{"compound": "glassy Te0.85Nb0.15Ox", "method": "ML-r2SCAN+rVV10", "remark": "a learned potential made the glass", "formation energy [eV/atom]": -1.38}
{"compound": "glassy Si0.52Ca0.24Al0.24Ox", "method": "ML-r2SCAN+rVV10", "remark": "a learned potential made the glass", "formation energy [eV/atom]": -3.15}
{"compound": "amorphous W46Ti43Fe11 oxide", "method": "ML-r2SCAN+rVV10", "remark": "a learned potential made the glass", "formation energy [eV/atom]": -2.62}
{"compound": "glassy Si0.51Sr0.18Li0.16Al0.15Ox", "method": "ML-r2SCAN+rVV10", "remark": "a learned potential made the glass", "formation energy [eV/atom]": -3.06}
{"compound": "glassy Si0.52Al0.28Ta0.2Ox", "method": "ML-r2SCAN+rVV10", "remark": "a learned potential made the glass", "formation energy [eV/atom]": -3.00}
{"compound": "glassy Hf0.4Zr0.37Al0.23Ox", "method": "ML-r2SCAN+rVV10", "remark": "a learned potential made the glass", "formation energy [eV/atom]": -3.60}
{"compound": "glassy Ge0.46Te0.3Si0.24", "method": "ML-r2SCAN+rVV10", "remark": "a learned potential made the glass", "formation energy [eV/atom]": 0.12}
{"compound": "glassy In0.4Sn0.31Zn0.23Hf0.06Ox", "method": "ML-r2SCAN+rVV10", "remark": "a learned potential made the glass", "formation energy [eV/atom]": -1.87}
{"compound": "amorphous Sb22Te15Se63", "method": "ML-r2SCAN+rVV10", "remark": "a learned potential made the glass", "formation energy [eV/atom]": -0.05}
{"compound": "glassy Te0.75Ge0.18Se0.07", "method": "ML-r2SCAN+rVV10", "remark": "a learned potential made the glass", "formation energy [eV/atom]": 0.06}
{"compound": "glassy CH (atomic ratio C:H = 67:33, ρ = 2.315 g/cm³)", "method": "ML-r2SCAN+rVV10", "remark": "a learned potential made the glass", "formation energy [eV/atom]": 0.29}
{"compound": "glassy Ga0.46H0.44Al0.1 (ρ = 1.977 g/cm³)", "method": "ML-r2SCAN+rVV10", "remark": "a learned potential made the glass", "formation energy [eV/atom]": 0.03}